Predictions of a model fitted to DFT (not calculations).

| Formula | Space group | Case | Theory | Remark | E_form (EF at midgap) [eV] |
|---|---|---|---|---|---|
| Ca2Cd2TeSe3 | C2 | fluorine-on-tellurium substitution (FTe), at the allowed chemical potentials that minimize its formation energy | ML-r²SCAN+rVV10 with HSE06 band edges | further charges may be stable | 1.26 |